{"formula": "a-Zr26.7Si6.7O66.7", "xc": "ML-r²SCAN with HSE06's shift", "remark": "a learned potential made the glass; this method failed a lab check", "estimated Tauc gap [eV]": 5.23}
{"formula": "NbIn2Pr", "sg": "No. 123", "xc": "ML-r2SCAN meta-GGA", "remark": "4f levels left out", "estimated VBM–CBM gap [eV]": 0.00}
{"formula": "YS2H", "sg": "No. 14", "case": "(1 0 0) face", "xc": "ML-r²SCAN+rVV10", "VBM depth below vacuum [eV]": 6.02}
{"formula": "iron(110)/1L-WSSe (S side down) junction", "xc": "ML-r²SCAN+rVV10", "unrelaxed work of adhesion [J/m²]": 1.40}
{"formula": "CuNiFe4O8", "sg": "C2/m", "xc": "ML-r²SCAN+U", "remark": "without LO-TO splitting", "ω_max(Γ) [cm-1]": 686}
{"formula": "FeNa2GeS4", "sg": "No. 121", "xc": "ML-r2SCAN meta-GGA", "remark": "without LO-TO splitting", "ω_max(Γ) [cm-1]": 371}
{"formula": "a-Si16.9Al15.7La8.7O35.9N22.9", "xc": "ML-r2SCAN meta-GGA", "remark": "a learned potential made the glass", "E_form [eV per atom]": -2.41}
{"formula": "ScMo2TaB8", "sg": "P3m1", "xc": "ML-DFT (PBEsol)", "electrical resistivity at 300 K [μΩ cm]": 12.7}
{"formula": "Ir6Ge5B2", "sg": "No. 187", "case": "neutral Ir vacancy (V_{Ir}), Ir-rich", "xc": "ML-r2SCAN meta-GGA", "E_f [eV]": 1.11}
{"formula": "Fe2Co3Sn", "sg": "P-3m1", "case": "(10-14) surface", "xc": "an ML model of the study of adsorption in HSE06 (starting from r²SCAN's structures)", "E_ads of CO (HSE06) [eV]": -1.77}
{"formula": "InCrN3", "sg": "Cmcm", "case": "interstitial Al", "xc": "an ML model of the study of a defect (r²SCAN, against HSE06's band edges)", "remark": "further charges may be stable", "defect formation enthalpy at mid-gap EF under the growth conditions most favourable to the defect [eV]": 2.20}
{"formula": "a-SbSeS (atomic ratio Sb:Se:S = 38:39:23)", "xc": "ML-HSE06 hybrid DFT", "remark": "a learned potential made the glass", "estimated band gap excluding tail states [eV]": 1.82}
{"formula": "a-Hf21.4Sc10.5La10.1O26.7N31.3", "xc": "ML-r²SCAN with HSE06's shift", "remark": "a learned potential made the glass; this method failed a lab check", "estimated Tauc gap [eV]": 3.11}
{"formula": "AlCoMoLi", "sg": "No. 216", "xc": "ML-HSE06 hybrid DFT", "estimated VBM–CBM gap [eV]": 0.00}
{"formula": "CuSbPt2F14", "sg": "No. 1", "xc": "ML-r2SCAN meta-GGA", "shear modulus [GPa]": 13.1}
{"formula": "monoclinic molybdenum dioxide (10-1)/hexagonal beryllium oxide (10-10) interface", "xc": "ML-r²SCAN+rVV10 with HSE06 band edges", "remark": "this method failed a lab check", "n-type Schottky barrier height [eV]": 5.58}
{"formula": "In2BaTe4", "sg": "No. 87", "xc": "ML-r²SCAN+rVV10", "hole effective mass [m_e]": 0.64}
{"formula": "AlxGa1−xAs (x = 0.25)/In0.8125Al0.1875As0.375P0.625 heterojunction, pseudomorphic on InP(001)", "xc": "ML-HSE06 + SOC", "remark": "this method failed a lab check", "conduction band offset ΔEc (positive if lower in the first layer) [eV]": -0.05}
{"formula": "HfLu3Cs3O8", "sg": "No. 12", "xc": "ML-r2SCAN meta-GGA", "electron effective mass m* [m_e]": 0.61}
{"formula": "CrTl3Sb2Te6", "sg": "No. 12", "xc": "ML-r²SCAN+rVV10", "formation energy from the elements [eV per atom]": -0.29}
{"formula": "trigonal Ni2In3(0001)/tetragonal barium titanate (110) interface", "xc": "ML-r²SCAN+rVV10 with HSE06 band edges", "remark": "this method failed a lab check", "n-type Schottky barrier height [eV]": 0.01}
{"formula": "Pd4NiSr2Ge3", "sg": "No. 115", "xc": "ML-r2SCAN meta-GGA", "estimated VBM–CBM gap [eV]": 0.00}
{"formula": "Cs2PoS4", "sg": "C2/m", "xc": "ML-r²SCAN+rVV10", "electron effective mass m* [m_e]": 0.87}
{"formula": "FeCoB metallic glass (atomic ratio Fe:Co:B = 43:31:26)", "xc": "ML-r2SCAN meta-GGA", "remark": "a learned potential made the glass", "dens. [g/cm3]": 7.63}